A machine-learned model estimated all of the following values to approximate the stated functional; they are not calculations or measurements. Some random noise has been added.

Using ML-predicted r2SCAN meta-GGA, we find that the relaxed work of separation (impurity left on the energetically preferred surface) for the Bi (0001)/Mo-ended MoB2 (0001) boundary decorated with 1.14 ML of O (remark: not checked against measurements) is about 0.5 J/m^2.
Method: ML-predicted HSE06 hybrid DFT; property: binding energy Eb (neutral defects, energy released on pairing); structure: a complex of substitutional manganese and substitutional phosphorus in α-Ge; value: 1.7 eV.
ML-predicted r2SCAN meta-GGA | an interstitial Ni atom at an interface site in the Er/Si (110) stack (remark: an idealized interface) | best-site segregation energy | -1.9 eV
[ML-predicted HSE06 hybrid DFT] The E$_{b}$ for neutral defects (energy released on pairing) for the Mn$_{\mathrm{Ge}}$-Re$_{\mathrm{Ge}}$ associate in Ge is 1.5 eV.
We report the ML-predicted HSE06 hybrid DFT Eb for neutral pair from neutral constituents (> 0 is attractive) for H on Sb's site next to interstitial Sc in zinc-blende GaSb (F-43m) as about 1.5 eV.
According to ML-predicted HSE06 hybrid DFT, the pairing energy (positive = bound) for neutral pair from neutral constituents for Mg on Ge's site next to interstitial Au in diamond-cubic Ge (Fd-3m) equals 2.5 eV.
System: one Zn atom in place of a host Ge atom at the Ge (001) face beneath a layer of Er3Si5 (AlB2 type with ordered vacancies) (remark: an idealized interface); functional: ML-predicted r2SCAN meta-GGA; segregation energy (energy change on moving the dopant from inside the semiconductor to its most stable interface site): -1.2 eV.
The ML-predicted r2SCAN meta-GGA value of the work of separation (relaxed, with the impurity staying on whichever surface gives the lower energy) for a layer of Al (111) on a substrate of MoSi2 (001) with 9.8e14 atoms/cm² of B sandwiched between them (remark: not checked against measurements) is 1.9 J/m^2.
System: an interface between Gd3Si5 (AlB2 type with ordered vacancies) and Ge (110) containing P occupying one Ge site (remark: an idealized interface); functional: ML-predicted r2SCAN meta-GGA; energy of segregation (dopant at the optimal interface site minus dopant in the semiconductor): -1.8 eV.
